## Sr7MgTe8 [F-43m]
ML-r2SCAN results
r2SCAN electronic dielectric constant: 4.51

## Sc5AlN6 [C2/m]
ML-HSE06 results
electronic contribution to the dielectric constant: 7.89

## PdFr2H6 [Fm-3m]
ML-HSE06 results
electronic contribution to the dielectric constant: 2.86

## Cu3Dy3Sb4 [I-43d]
ML-r2SCAN results
r2SCAN electronic dielectric constant: 23.4

## In2AsPO8 [P-3m1]
ML-HSE06 results
electronic contribution to the dielectric constant: 3.34

## Mg2ScWO6 [P1]
ML-r2SCAN+U and HSE06 results
electronic contribution to the dielectric constant: 4.23

## half-Heusler CdNaAs
ML-r2SCAN results
electronic contribution to the dielectric constant: 12.1

## V2YbRb3O8 [P-3m1]
ML-r2SCAN results
electronic contribution to the dielectric constant: 3.25

## Y2LiNaF8 [Cmcm]
ML-r2SCAN results
r2SCAN electronic dielectric constant: 2.16

## VZnNaO4 [I-4]
ML-r2SCAN results
electronic contribution to the dielectric constant: 3.02

## MoSn11Ti4O32 [Fmmm]
ML-r2SCAN results
r2SCAN electronic dielectric constant: 4.93

## PbCa2S3 [P-3m1]
ML-r2SCAN results
r2SCAN electronic dielectric constant: 6.25

## HfTaV3O12 [C2/c]
ML-r2SCAN results
electronic contribution to the dielectric constant: 4.10

## MoZn7Tl7F47 [P-1]
ML-HSE06 results
electronic contribution to the dielectric constant: 2.74

## IrGaIn2F12 [Pnma]
ML-r2SCAN results
electronic contribution to the dielectric constant: 2.52

## CoBe3O4 [P-43m]
ML-HSE06, on the structure from r2SCAN+U results
electronic contribution to the dielectric constant: 3.34